Estimated by a model fitted to DFT

## wurtzite AlN, complex of Mn at an Al site and Zr replacing an Al atom
ML-predicted HSE06 results
binding energy of the neutral pair: 3.06 eV

## 3C-SiC, +1 state of interstitial Y
estimated HSE06 results
long-range migration barrier: 1.86 eV

## SiO2 [P3221], +3 state of interstitial Sc, α-quartz
surrogate r2SCAN results
long-range migration barrier: 0.48 eV

## Hf0.5Zr0.5O2 in hafnia's polar orthorhombic form, with Hf and Zr in alternate (001) planes, O on Hf's site next to Si on O's site
ML-HSE06 results
reaction energy gain for O_Hf(-4) + Si_O(-2) → O_Hf–Si_O(-6): 1.38 eV

## hexagonal La2O3, C_La substitution paired with an extra, interstitial Na atom
estimated HSE06 results
binding energy of the pair in charge state +3: 0.49 eV

## diamond cubic Si [Fd-3m], Zn on Si's site next to interstitial vanadium (V, which isn't a vacancy)
surrogate HSE06 hybrid DFT results
association energy for neutral pair from neutral constituents (energy released on pairing): 2.62 eV

## ZrO2 [P42/nmc], As interstitial in the +5 charge state, tetragonal
ML-predicted HSE06 results
diffusion barrier: 2.7 eV

## rutile GeO2 [P42/mnm], Hf_Ge-W_Ge pair
ML-predicted HSE06 results
neutral binding energy: 0.25 eV

## monoclinic HfO2, Se-on-O substitution as a nearest neighbour of Sc on the Hf sublattice
ML-predicted HSE06 results
binding energy for Sc_Hf(-1) + Se_O(+4) → Sc_Hf–Se_O(+3): 1.65 eV

## wurtzite GaN, C_N substitutional defect paired with Ti substituting for Ga at nearest-neighbour distance
estimated HSE06 results
remark: shallow levels aren't counted
energy of the +1/0 transition above the valence band top: 0.11 eV

## alpha-Al2O3, Be on Al's site next to a vacancy of Al
ML-estimated HSE06 results
remark: shallow levels aren't counted
(+2/+1) level measured from the valence band maximum: 0.7 eV

## β-Ga2O3, V_Ga vacancy next to a sodium atom at an interstitial site
ML-HSE06 results
remark: shallow levels aren't counted
transition level above valence band (+1/0): 1.12 eV

## diamond (C), interstitial Co next to interstitial O
surrogate HSE06 results
binding energy of the pair in charge state +1: 1.14 eV

## β-Si3N4, carbon interstitial beside substitutional tin on the silicon sublattice
estimated HSE06 results
remark: shallow levels aren't counted
ε(-1/-2) above the valence band maximum: 3.78 eV

## h-BN [P63/mmc], Ba on the B sublattice as a nearest neighbour of the B_N substitutional defect
surrogate HSE06 results
remark: shallow levels aren't counted
E(+1/0) − E_VBM: 2.21 eV

## zinc-blende GaAs [F-43m], nearest-neighbor pair of a nickel interstitial and substitutional cadmium on the gallium sublattice
ML-estimated HSE06 results
binding energy of the pair in charge state -1: 0.18 eV

## molybdenite (MoS2) [P63/mmc], Al_Mo substitutional defect immediately neighbouring the Ti-on-Mo substitution
ML-predicted HSE06 results
binding energy (positive if they attract) (Al_Mo(-1) + Ti_Mo(-1) → Al_Mo–Ti_Mo(-2)): -0.04 eV